Estimates only: a machine-learned model predicted what each named method would give, and no value below is a calculation or measurement. Some random noise has been added.

The entry for Si on Te's site next to interstitial N in ZnTe (F-43m) records the ML-hybrid DFT (HSE06) binding energy of the complex for neutral pair from neutral constituents (positive means attraction) as 2.72 eV.
Modelling the Al(001)/HfSi₂(111) junction incorporating Cl at an areal density of 3.9 nm^-2 (remark: not checked against measurements) with ML-DFT (r2SCAN), one finds that the work of separation (relaxed separated slabs minus the joined interface, per unit area, with the impurity on its preferred side) is 0.5 J m⁻².
ML-DFT (r2SCAN) predicts the segregation energy per dopant atom for the Se_Si substitutional defect at the interface that SiGe(001) forms with amorphous Dy₂O₃ (remark: an idealized interface; a learned potential made the glass) to be -1.28 eV.
In the case of the 1NN complex of a single F atom replacing S with substitutional Al on the W site in single-layer WS₂, the complex binding energy (sum of the two neutral formation energies minus that of the neutral pair) from ML-hybrid DFT (HSE06) is 2.7 eV.
We report the ML-r²SCAN+rVV10 relaxed work of separation (impurity left on the energetically preferred surface) for BaWO₄(001) covered first with S at a dose of 9.5e14 cm^-2 and then with Au(111) (remark: this method failed a lab check: a work of adhesion's change between two substrates) as about 0.31 J m⁻².
Checked the ML-DFT (r2SCAN) segregation energy per dopant atom for the Sb-on-Ge substitution in the interfacial region of Co/Ge(110) (remark: an idealized interface) and got -1.19 eV.
The binding energy (cost of moving the two defects far apart, all species neutral) for a single Be atom replacing Mo with one Ti atom adsorbed on the sheet as its nearest neighbour in single-layer MoS₂, according to ML-hybrid DFT (HSE06), is 4.94 eV.
What does ML-DFT (r2SCAN) give for the interface segregation energy of substitutional In on the Si site at the buried interface of PdAs₂ (relaxed from COD 9012346)-covered Si(001) (remark: an idealized interface)? -1.3 eV.
At the ML-hybrid DFT (HSE06) level, the binding energy (drop in energy from two distant neutral defects to one neutral pair) for a complex of one Cr atom adsorbed on the sheet and one Ru atom in place of a host W atom at nearest-neighbour separation in single-layer WSe₂ is 2.91 eV.
What does ML-hybrid DFT (HSE06) give for the binding energy (positive if they attract) (between neutral defects) of the As_La–Bi_O pair in rhombohedral perovskite AlLaO3? about 6.04 eV.
When the Zr_i defect placed at the Zr₂Ag (relaxed from COD 1509570)-on-Si(001) interface (remark: an idealized interface) is treated with ML-DFT (r2SCAN), the minimum segregation energy (interface minus semiconductor interior, at the most favourable site) is -2.4 eV.
